Machine-learning estimates for real and hypothetical materials.

Tc2GaAlSi2 [C2] (at 300 K) was studied in ML-DFT (r2SCAN), where its off-diagonal contribution to lattice thermal conductivity in percent equals 2.
Within ML-DFT (r2SCAN), Cd$_{4}$Cr$_{4}$Al$_{6}$MnS$_{20}$ [Cmcm] (calculated at 300 K) is found to have an off-diagonal contribution to lattice thermal conductivity in percent of 7.
Within ML-DFT (r2SCAN), Dy3CsSiS7 [P63] (at 300 K) is found to have an off-diagonal contribution to lattice thermal conductivity in percent of 11.
MgHg$_{3}$Te$_{4}$ [Pmn2$_{1}$] (calculated at 300 K) was studied in ML-r2SCAN+rVV10, where its off-diagonal contribution to lattice thermal conductivity in percent equals 25.